# Predictions of a model fitted to DFT for possibly hypothetical materials (not calculations)

crystal; method; contact potential difference V_CPD [eV]
P2₁/c MoO₂ (101̄) on top of R3̄m Sb (0001); ML-r2SCAN+rVV10; 0.86